Values estimated by a neural network for materials that may not exist (not calculations).

* a-Ge41Te37Se22 (at.%): ML-r2SCAN+D3 (remark: a learned potential made the glass) estimated gap without tail states 1.1 eV
* a-Ga12As39Se43S6 (at.%): ML-r2SCAN+D3 (remark: a learned potential made the glass) estimated gap without tail states 1.6 eV